Estimates, from a fitted model

For each compound: ML-estimated second-order elastic constant C11 [GPa]; ML-estimated shear modulus [gigapascals]; ML-estimated bulk modulus [GPa]; ML-estimated maximum zone-centre phonon frequency [wavenumbers]
FeGaNi, 210 54 140 270
MnCoPt, 240 80 170 250
Na3Nd2Br9, 33 9 19 190
SBr4, 11 4.8 9 410
Fe0.93Ni1.07, 250 77 180 280
Fe0.9977Pt0.0023, 230 80 160 300
Cd2Si (#225), 110 33 63 200
TaNb10Cd3, 230 52 160 250